ML estimates for materials that may not exist (not first-principles results).

ML-r²SCAN+rVV10 predicts that a-Si₄₂H₃₈N₁₀C₁₀ (ρ = 2.713 g/cm³) (remark: a learned potential made the glass) has a tensile modulus of 176 GPa. ML-DFT-r2SCAN gives Lu₃In in contact with a-HfO₂ (remark: a learned potential made the glass) a work of separation W_sep without relaxation of 3.7 J/m^2. ML-DFT-r2SCAN predicts that a (111) slab of Cu₁₅Sc₄ intermetallic (No. 220) has an energy of adsorption of NH₃ (r²SCAN meta-GGA) of -1.1 eV. ML-DFT-r2SCAN predicts that Ca2FeOsO6 (P21/c) (at 300 K) has a κL (isotopically pure) of 6 W m-1 K-1. ML-r²SCAN+U gives a neutral F-site vacancy (V(F)) in NiPoF₆ (No. 148) (fluorine-rich environment) a defect formation energy of 4.5 eV. ML-DFT-r2SCAN gives Ba₉Al₄Ag₂Pd₃ intermetallic (No. 191) an E_form of -0.4 eV/atom. ML-DFT-r2SCAN gives Mo₃Ge on a β-Ga₂O₃ (2̄01) substrate an interface energy per unit area of 1.2 J/m^2. ML-r²SCAN+rVV10 gives a (230) slab of strontium zinc oxide (SrZn₃O₄) (No. 31) a surface energy per unit area of 0.9 J/m^2. ML-DFT-r2SCAN predicts that a (101) slab of Pu₂Co₃Si₄Ge₅Ir₂ (No. 99) has a work function of 4.1 eV. ML-r²SCAN with HSE06's shift gives a-(P₂O₅)₀.₇₁₈(Y₂O₃)₀.₁(SiO₂)₀.₁₈₂ (remark: a learned potential made the glass; this method failed a lab check) an estimated Tauc band gap of 7.2 eV. ML-DFT-HSE06 gives interstitial S in Mg2Cd3TeS4 (Cmc21) (remark: further charges may be stable) an E(1+/0) - E_VBM of 0.2 eV. ML-r²SCAN with HSE06 band edges gives LaIr₅ on a c-BN (001) substrate (remark: this method failed a lab check) an electron barrier height of 3.9 eV.